Estimated by a model fitted to DFT

Formula, Functional, Remark, Work of separation W_sep [J/m^2]
hexagonal titanium diboride (101̄2)/cubic PdGa(100), ML-r²SCAN+rVV10, -, 2.89
cubic potassium(110)/hexagonal rhenium(101̄1), ML-r²SCAN+rVV10, -, 1.2
cubic platinum(110)/tetragonal digallium pentatelluride (121), ML-r²SCAN+rVV10, this method failed a lab check: work of separation, 2.65
cubic LuMg(111)/cubic scandium monosulfide (100), ML-r²SCAN+rVV10, -, 1.22
Pm-3m TiIr3(111) on Pnma YAlO3(110), ML-r²SCAN+rVV10, this method failed a lab check: work of separation, 1.82
hexagonal tantalum disilicide (101̄1)/tetragonal nickel fluoride (100), ML-r²SCAN+rVV10, this method failed a lab check: work of separation, 0.91
P-31c Ti6O(10-10) on Im-3m Mo(110), ML-r²SCAN+rVV10, -, 4.4
tetragonal Nb₅Te₄(110)/trigonal ditantalum nitride (101̄0), ML-r²SCAN+rVV10, -, 1.93